Estimates, from a fitted model

# ML-estimated forbidden gap [eV]; ML-estimated enthalpy of formation [eV/atom]; ML-estimated Young's modulus [GPa]; ML-estimated hardness [GPa]
AgCO₄Pb is 2.80, -1.1, 45.6, 2.09
Hg₂As₃I is 1.34, -0.11, 43.4, 1.41
Sn0.3Ge0.7Se (Pnma) is 1.04, -0.34, 42.2, 1.00
CdS₀.₂₈Te₀.₇₂ is 1.48, -0.57, 41.6, 0.86
TcNCl₄ is 2.03, -0.51, 16.8, 1.30
In₀.₃Ga₁.₇HgSe₄ (I4̄, #82) is 1.87, -0.61, 52, 2.04
NaSnPS₄ is 2.52, -0.66, 28.6, 1.11
FeSi₁.₉₆Ge₀.₀₄ is 0.77, -0.33, 295, 12.2
K₀.₈Fe₁.₆Se₁.₉₄Te₀.₀₆ is 0.57, -0.72, 30.1, 1.55
CsCr0.8Sc0.2V2O7 is 1.91, -2.5, 74, 5.4
InP₀.₈Sb₀.₂ is 0.91, -0.29, 77, 4.15
Ca₀.₇Zn₀.₃FeSi₂O₆ is 3.22, -2.8, 141, 8.1
Ca₂InSbSe₅ is 1.78, -1.2, 52, 1.98
La₀.₉₉Hg₀.₀₁HO₂ is 5.11, -2.8, 88, 4.44
Tl₃As₀.₄B₀.₆S₃ is 1.72, -0.38, 20.8, 0.62
Ge₂Sb₂SeS₄ is 1.51, -0.33, 43.5, 1.14
Ca₀.₉₄Eu₀.₀₆Be₂As₂ is 1.15, -0.72, 109, 6.1
KScTe₂ (I4/mcm, #140) is 1.68, -1.4, 47.6, 1.41
La(KTe)3 is 2.38, -1.4, 24.7, 0.83
Si0.95Sn0.05O2 is 7.35, -3.1, 91, 9.7
K₄Sn₃PbI₁₂ is 1.51, -1.0, 18.0, 0.474
KCu₂TeS₆ is 1.78, -0.37, 39.2, 2.26
MoS₁.₈₉Se₀.₁₁ is 1.83, -1.0, 96, 5.4
K₂S₄SiZn is 3.97, -1.3, 32.9, 1.54
BaY₂S₄ is 2.95, -2.5, 83, 3.13
TlAgTe₁.₂Se₀.₈ is 0.36, -0.20, 29.0, 0.60
Al₃Cl₈ is 6.87, -1.8, 21.1, 1.36
Rb₂Pb₀.₈Sn₀.₂Cl₆ (Fm3̄m, #225) is 3.11, -1.6, 15.5, 0.74
Li₂GeBi₄Te₉ is 0.23, -0.35, 44.2, 0.88
Na0.9Li0.1PrTiO4 is 3.92, -3.2, 154, 6.2
Ge0.85Sn0.15Te (R3m) is 0.60, -0.24, 47.6, 1.02
Cd₀.₉₂Zn₀.₀₈Te (F4̄3m, #216) is 1.56, -0.51, 39.4, 0.72